ML estimates for possibly hypothetical materials (not calculations)

Crystal & Space group & Method & Result \\
\hline
tetragonal Sr$_2$Nb$_5$O$_9$(001)/rhombohedral MgTiO$_3$(01$\bar{1}$2) interface & - & ML-r2SCAN+rVV10 & interface dipole potential step ΔV -0.85 eV \\
Ta$_4$OF$_{11}$ & C2 & ML-r2SCAN+U & zero-point vibrational energy 52.7 meV/atom \\
Sr$_3$K$_2$As$_4$ & C2/m & ML-DFT (r2SCAN) & smallest principal plasma frequency 0.23 eV \\
Ga$_3$Cu$_5$Ag$_{10}$Rh$_6$ & Pbam & ML-DFT (r2SCAN) & solar absorptance α$_s$ (opaque) 36.2 % \\